Predictions of a model fitted to DFT for possibly hypothetical materials (not simulated directly):

[ML-r2SCAN+rVV10] K2RuBr2Cl4 (space group Fmmm): mean electron effective mass = 6.4 m_e
[ML-r2SCAN+rVV10 with HSE06 band edges] Fm-3m potassium selenide (111)/F-43m beryllium sulfide (110) interface: valence offset (film less substrate) = 2.98 eV
[ML-r2SCAN+rVV10 with HSE06 band edges] Fddd TiSi2(001) on P21/c LaTaO4(100), fit 2 (remark: this method failed a lab check): electron barrier = 0.52 eV
[ML-r2SCAN] orthorhombic YAgZrS4 (space group Imma): electronic permittivity = 7.45
[ML-r2SCAN+rVV10] amorphous 66SrO–34MgO (mol%) (remark: a learned potential made the glass): Young's modulus = 64 GPa
[an ML model of the study of adsorption in HSE06 (starting from r2SCAN's structures)] orthorhombic ZrZnSi(151) (space group Cmcm): adsorption energy of CO by HSE06 = -1.37 eV
[ML-r2SCAN] orthorhombic AgCdBr2Cl(100) (space group Pnma): surface energy = 0.18 J/m2
[ML-HSE06] chalcopyrite AgGaTe2, Te-on-Ga antisite (Te(Ga)) (remark: further charges may be stable): transition level above valence band (0/-1) = 0.65 eV
[ML-r2SCAN+rVV10] monoclinic KScP2O7(010) (space group P21/c): ionization energy = 6.46 eV
[ML-r2SCAN+rVV10] triclinic K2TaS3·7H2O (space group P-1): predicted band gap = 1.83 eV
[ML-r2SCAN] monoclinic LuBi3O6 (space group Pc), neutral O monovacancy (V(O)), O-rich: formation energy = 3.31 eV
[ML-r2SCAN+rVV10] tetragonal GaBPb2Se2 (space group P-42m), neutral Ga monovacancy (V(Ga)), Ga-rich: formation energy = 0.96 eV
[ML-r2SCAN+rVV10] BaSnP2 (space group I-42d), temperature: 300: mean lattice thermal conductivity with one isotope of each element at 300 K by the Boltzmann equation in r2SCAN = 1.08 W/(m K)
[ML-r2SCAN] diamond (001)/CaMg2 interface: interface energy = 3.46 J/m²
[ML-r2SCAN+U] triclinic Ca8Zr7H4S20 (space group P1): formation energy = -1.88 eV/atom
[ML-r2SCAN] tetragonal Ta4ReSi3 (space group I4/mcm): plasma frequency = 2.49 eV
[ML-r2SCAN and HSE06] monoclinic LaU2O7 (space group P21/m): electronic permittivity = 4.82
[ML-r2SCAN] rhombohedral Fr3CsTa4F24 (space group R-3): hole mass = 44 m_e
[ML-r2SCAN+U] monoclinic Cu2V2O7 (space group P21/c), Cu–V antisite pair, charge: 0: energy to exchange two nearby atoms = 2.54 eV
[ML-r2SCAN] trigonal Zn2GaS2N (space group P3m1), temperature: 300: mean lattice thermal conductivity with one isotope of each element at 300 K by the Boltzmann equation in r2SCAN = 33 W/(m K)
[ML-r2SCAN with hybrid band edges] amorphous ZrN0.52O1.22 on an indium phosphide substrate (remark: a learned potential made the glass; this method failed a lab check): electron barrier = 1.47 eV
[ML-HSE06] orthorhombic CoBiS(010) (space group Pbca), from the bulk band edges: ionization energy = 5.14 eV
[an ML model of a learned potential] amorphous 35.3Y2O3–52.9SiO2–11.8Sc2O3 (mol%): density = 4.07 g/cm³
[ML-r2SCAN] amorphous Fe72B10Co8Mo10 alloy (remark: a learned potential made the glass; the modulus is about 15% above a fully relaxed glass's): Young's modulus = 157 GPa
[ML-r2SCAN+rVV10] a-Si0.74Ca0.26O1.331N0.273 (remark: a learned potential made the glass): density = 2.65 g/cm³
[ML-r2SCAN] Ba3RhSe5 (space group P21/m), (100) surface: work function = 3.78 eV
[ML-r2SCAN+rVV10] Im-3m Cs(100) on Pna21 CdP2(110), fit 3 (remark: this method failed a lab check): work of separation = 0.71 J/m²
[ML-r2SCAN] Hg dissolved in Pd at 800 K: free energy of segregation to grain boundaries = -0.22 eV
[ML-r2SCAN+U] orthorhombic VSn2F8 (space group Cmmm): formation energy = -2.71 eV/atom
[ML-HSE06] amorphous 61.1SiO2–19.8Al2O3–19.2MgO (mol%) (remark: a learned potential made the glass): predicted gap with tail states = 5.55 eV
[ML-r2SCAN+rVV10] molybdenum diboride (01−12) with an aluminum (111) overlayer (remark: this method failed a lab check): work of separation = 3.09 J/m²
[ML-r2SCAN] Y4RhAu3 (space group P4/mmm), (103) surface: adsorption energy of OOH by r2SCAN = 1.41 eV